Estimates, from a fitted model

# ML-estimated band gap [eV]; ML-estimated bulk modulus [GPa]; ML-estimated shear modulus [GPa]; ML-estimated thermal conductivity [W/(m K)]; ML-estimated Debye temperature [kelvin]
RbBaLa5O9 = 4.87, 89, 42, 1.3, 327
orthorhombic LiMg0.94Ca0.06VO4 (Cmcm) = 3.42, 89, 55, 4.1, 589
monoclinic NbRbSrS4 (P21) = 2.75, 22.3, 12, 1.1, 202
La2GeAg2S4 = 1.99, 63, 30, 0.8, 261
BiSeCl = 1.52, 30.0, 13, 1.0, 149
Cd0.97Ba0.03Te = 1.56, 40.4, 13, 2.7, 155
IrI3 = 1.47, 22.8, 13, 2.0, 127
FeP3Sr3O12 = 2.99, 86, 39, 2.7, 443
KSnCl1.5I1.5 = 2.45, 15.9, 7.5, 0.41, 137
SiO = 2.97, 39.4, 36, 16, 518
Sn4Ba2O9F2 = 3.59, 102, 50, 3.4, 363
monoclinic Sb5Br0.6Cl0.4O7 (P21/c) = 3.03, 33.3, 20, 1.2, 236
Cs4Si(AsSe3)4 = 1.72, 13.2, 6.8, 0.52, 131
InCsO6S2 = 4.82, 26.6, 15, 1.6, 246
Se0.95Ta0.05 = 1.39, 16.3, 10, 1.2, 153
NaH3S2O6 = 6.66, 22.3, 13, 1.4, 340
K2CF6 = 9.57, 16.5, 7.8, 1.4, 232
RhH6Cl3O3 = 2.68, 19.1, 11, 1.9, 275
Cs2AgBiBr3.54I2.46 = 2.14, 21.3, 8, 0.31, 127
Lu2Ba3P4S16 = 3.36, 32.9, 17, 1.0, 237
trigonal BaAs2O6 (P-31m) = 5.09, 100, 51, 5.6, 428
C2/c SrFe(GeO3)2 = 2.56, 103, 45, 3.0, 410
CdGa3.4Al0.6Sb4Te = 0.94, 54, 27, 3.5, 236
Cs3Sb0.89Bi1.11Cl9 = 2.82, 15.3, 7.8, 0.31, 149